Estimates for ideal, clean interfaces

Within surrogate r2SCAN+rVV10, cubic NiMnSb(100) with a TaN(10-10) (P-62m) overlayer is found to have a work of separation of 3.43 J/m².
Within surrogate r2SCAN+rVV10, hexagonal MoC(10-10) with a cubic ScAl$_3$(111) overlayer is found to have a work of separation of 3.69 J/m².